amorphous phosphorus-tellurium-selenium (6 at.% P, 21 at.% Te and 73 at.% Se) by ML-r²SCAN (remark: a learned potential made the glass) → static dielectric constant ε0 15.1
Pt3Co/SiO2 interface by ML-r²SCAN (remark: a learned potential made the glass; this method failed a lab check) → eWF 5.04 eV
Hf1 K3 Na1 Te4 (P-43m), (110) surface plane by ML-r²SCAN → E_surf 0.20 J m⁻²
pyrochlore In2Pt2O7, temperature: 300 by ML-r²SCAN → Tr(κL)/3 of the isotopically pure material at room temperature (BTE, r2SCAN functional) 13.5 W/m·K
amorphous Sr0.6Si0.4O1.4 on 4H-SiC by ML-r²SCAN with hybrid band edges (remark: a learned potential made the glass; this method failed a lab check) → ΔEc (insulator relative to the semiconductor) 0.97 eV
amorphous indium-germanium-tellurium (22 at.% In, 13 at.% Ge and 65 at.% Te) by ML-r²SCAN+rVV10 (remark: a learned potential made the glass) → mass density ρm 5.65 g/cc
Si0.25Ge0.75/In0.0625Al0.9375As heterojunction on a (001) Si0.375Ge0.625 substrate by ML-HSE06 + spin-orbit coupling (remark: this method failed a lab check) → ΔEc (second layer relative to the first layer) -0.07 eV
Ba3 In2 O9 Pu1 (P-3m1) by ML-r²SCAN → predicted Eg 0.79 eV